CdBeTe2 in I-42d, Cd on Te's site, in the growth that favours it most | ML-r2SCAN+rVV10 with HSE06 band edges (remark: further charges may be stable) | formation energy (E<sub>F</sub> = E<sub>g</sub>/2): 2.69 eV
La<sub>15</sub>InSi<sub>24</sub>O<sub>72</sub> in #1 | ML-r2SCAN | enthalpy of formation: -3.31 eV per atom